Estimates, from a fitted model

# ML-estimated band gap [eV]; ML-estimated Debye θ [kelvins]; ML-estimated formation enthalpy [eV/atom]; ML-estimated heat conductivity [W/mK]
Cd$_4$Al$_5$RbS$_{12}$ = 3.32 257 -1.19 1.30
Ta2Tl3AgSe12 = 1.06 145 -0.46 0.58
EuClI = 3.07 169 -2.38 0.86
Rb$_3$Sb$_3$Te$_6$Ir$_2$S$_3$ = 0.80 161 -0.55 0.80
Zn4GeS6Co0.0035Fe0.0015 = 3.11 321 -0.85 2.82
CuCs$_2$Se$_4$S = 1.42 141 -0.70 0.57
Hg$_3$Tl$_2$Se$_3$Te (#15) = 1.20 115 -0.26 0.301
InLu$_5$S$_9$ = 2.47 252 -2.00 2.08
W$_2$BiNdS$_9$ = 1.42 219 -0.82 0.94
ordered ZnTe$_{0.75}$S$_{0.25}$ = 2.25 242 -0.69 4.15
Ga$_{1.9}$Al$_{0.1}$O$_3$ = 5.06 565 -2.32 8.0
Li$_{0.8}$Zn$_{0.2}$Si$_{1.8}$Al$_{0.2}$N$_3$ (#36) = 5.77 914 -1.31 11.8
Zn$_{0.54}$Hg$_{0.46}$Se = 0.85 193 -0.54 1.13
Cu$_{0.612}$Co$_{0.068}$Ag$_{0.3}$BrTe$_2$ (#122) = 1.04 148 -0.25 0.79
Al0.48Ga1.52O3 = 5.32 610 -2.54 9.9
VO$_6$LaMn$_2$ = 1.86 397 -2.71 2.08
Mg0.92Sr0.08Ti2O5 = 3.34 651 -3.27 5.0
NiY$_2$Se$_4$ (#227) = 0.87 239 -1.57 1.40
NdMg$_{0.75}$Hg$_{0.25}$AsS = 1.61 277 -1.52 1.41
CsHS$_2$O$_7$ = 7.44 212 -1.60 1.06
Si$_{0.45}$P$_{0.55}$ = 1.42 471 -0.23 13.0
Cd$_{0.82}$Mg$_{0.18}$Se = 2.12 187 -0.85 2.82
LaMn0.95Co0.05O3 = 1.25 428 -2.95 5.9
Zn$_{4.7}$GaSn$_{0.3}$O$_7$ = 3.08 436 -1.90 11.1
Ho$_6$W$_{0.3}$S$_{0.7}$O$_{12}$ = 4.05 401 -3.54 2.56
IrCoCe$_2$O$_6$ = 0.60 333 -2.50 2.92
Eu0.525GeNa0.5Pb1.225S4 = 1.77 208 -0.90 0.71
Sn$_2$Se$_{0.6}$Te$_{0.4}$S$_3$ = 1.53 210 -0.47 2.09
CaH$_{18}$S$_{10}$ = 4.37 255 -0.35 1.95
FeK$_2$I$_4$ = 2.52 126 -1.15 0.77
ScSe$_{0.8}$S$_{1.2}$ = 1.33 312 -1.72 2.90
Ba0.7Sr1.3Pb = 0.42 153 -0.64 0.72